Surrogate-model predictions for known or invented materials (not simulated directly)

Calculations on Ge and Sn on each other's sites in ordered Sn0.25Ge0.75O2 (space group P3_221) (charge: 0) with ML-r2SCAN yield a defect formation energy E_form of a closely spaced antisite pair of 0.12 eV. With ML-r2SCAN, we obtain for Rh and Co on each other's sites in CoGe3Rh2O7 (space group P-6) (charge: 0) a defect formation energy E_form of a closely spaced antisite pair of 1.13 eV. With ML-r2SCAN+rVV10, we obtain for Ag and Al on each other's sites in silver aluminum selenide AgAl6Se9 (space group C2/m) (charge: 0) a defect formation energy E_form of a closely spaced antisite pair of 0.39 eV. With ML-r2SCAN, we obtain for Ge and Cd on each other's sites in Cd3Sc2Ge3O12 garnet (charge: 0) a defect formation energy E_form of a closely spaced antisite pair of 3.57 eV. Calculations on Ba and La on each other's sites in Ba2LaTaO6 (space group C2/m) (charge: 0) with ML-r2SCAN yield a defect formation energy E_form of a closely spaced antisite pair of 1.67 eV. Calculations on Au and Cu on each other's sites in ZrCu12SiPtAu (space group P2) (charge: 0) with ML-r2SCAN yield a defect formation energy E_form of a closely spaced antisite pair of -0.13 eV. Calculations on Al and Ga on each other's sites in ordered Ga0.875Al0.125As (space group F-43m) (charge: 0) with ML-r2SCAN+rVV10 yield a defect formation energy E_form of a closely spaced antisite pair of -0.05 eV. With ML-r2SCAN, we obtain for Au and Pt on each other's sites in Pt-Au compound PtAu3 (space group Fdd2) (charge: 0) a defect formation energy E_form of a closely spaced antisite pair of 0.07 eV. With ML-r2SCAN, we obtain for Si and Hf on each other's sites in hafnium silicide Hf3Si (space group P4_2/n) (charge: 0) a defect formation energy E_form of a closely spaced antisite pair of 3.59 eV. Calculations on Hg and S on each other's sites in Hg2S2O7 (space group P2) (charge: 0) with ML-r2SCAN+U yield a defect formation energy E_form of a closely spaced antisite pair of 3.43 eV. Calculations on Ni and Sn on each other's sites in Sc-Ni-Sn compound Sc2Ni2Sn (space group P4/mbm) (charge: 0) with ML-r2SCAN yield a defect formation energy E_form of a closely spaced antisite pair of 1.66 eV. Calculations on Ca and Mg on each other's sites in CaMg8Zn15S24 (space group R3) (charge: 0) with ML-r2SCAN yield a defect formation energy E_form of a closely spaced antisite pair of 0.67 eV. With ML-r2SCAN, we obtain for Hf and La on each other's sites in LaHfN2 (space group P4/mmm) (charge: 0) a defect formation energy E_form of a closely spaced antisite pair of 0.87 eV. Calculations on Ge and B on each other's sites in Ni2GeB (space group Pmn2_1) (charge: 0) with ML-r2SCAN yield a defect formation energy E_form of a closely spaced antisite pair of 2.06 eV. Calculations on Co and Ni on each other's sites in Fe-Co-Ni-Sn compound Fe28CoNiSn3 (space group Pmn2_1) (charge: 0) with ML-r2SCAN yield a defect formation energy E_form of a closely spaced antisite pair of -0.23 eV. With ML-r2SCAN+rVV10, we obtain for Li and Na on each other's sites in sodium lithium gallium selenide NaLiGa2Se4 (space group I-4) (charge: 0) a defect formation energy E_form of a closely spaced antisite pair of 0.05 eV. With ML-r2SCAN+rVV10, we obtain for Sc and Zn on each other's sites in scandium zinc palladium selenide Sc6Zn3Pd2Se14 (space group C2/m) (charge: 0) a defect formation energy E_form of a closely spaced antisite pair of 0.66 eV. Calculations on Ge and Sr on each other's sites in strontium orthogermanate (space group Fddd) (charge: 0) with ML-r2SCAN yield a defect formation energy E_form of a closely spaced antisite pair of 5.29 eV. Calculations on Sc and Sb on each other's sites in Sc14Al3Sb3Te3As (space group P-62m) (charge: 0) with ML-r2SCAN yield a defect formation energy E_form of a closely spaced antisite pair of 2.81 eV. With ML-r2SCAN, we obtain for Ir and Ga on each other's sites in Ir2Ga9 (space group Pc) (charge: 0) a defect formation energy E_form of a closely spaced antisite pair of 1.70 eV. Calculations on Si and B on each other's sites in SrScSiBO6 (space group P2_1/c) (charge: 0) with ML-r2SCAN yield a defect formation energy E_form of a closely spaced antisite pair of 1.23 eV. Calculations on Rh and Ta on each other's sites in rhodium tantalum oxide RhTaO4 (space group Pnna) (charge: 0) with ML-r2SCAN yield a defect formation energy E_form of a closely spaced antisite pair of 1.16 eV. With ML-r2SCAN, we obtain for Cu and Mg on each other's sites in kesterite copper magnesium tin sulfide (charge: 0) a defect formation energy E_form of a closely spaced antisite pair of 0.23 eV. With ML-r2SCAN, we obtain for In and Ag on each other's sites in Ag-In compound Ag3In (space group P6_3/mmc) (charge: 0) a defect formation energy E_form of a closely spaced antisite pair of 0.34 eV.